Task: estimate the ML-HSE06 result for FrSc3TlRhS7 (space group Cmcm).
Answer: ε_inf 6.65

Q: What does ML-r2SCAN give for Zr6CuAu2 (space group P-62m)?
A: The Drude plasma frequency is 2.97 eV.